Output of a DFT surrogate for materials that may not exist (not simulated directly)

Calculations on Pt3Rh4Pb6O24 (space group R-3) with ML-HSE06 yield a predicted band gap of 0.7 eV.